Surrogate-model predictions

{"compound": "TiO2", "system": "Fe interstitial carrying total charge 0, anatase", "method": "ML-estimated HSE06", "kinetic barrier to long-range diffusion [eV]": 0.82}
{"compound": "AlN", "space_group": "P63mc", "system": "C migration by the vacancy mechanism, wurtzite, on N's site, paired with a vacancy of N, charge -2", "method": "estimated r2SCAN", "energy barrier for diffusion (excluding formation) [eV]": 4.78}
{"compound": "ZrSiO4", "space_group": "I41/amd", "system": "zinc migration by the interstitial mechanism, zircon-type, charge 0", "method": "ML-predicted r2SCAN", "migration enthalpy [eV]": 0.36}
{"compound": "fcc Rh", "system": "P_Rh-V_Rh pair", "method": "surrogate r2SCAN", "energy barrier for diffusion (excluding formation) [eV]": 1.2}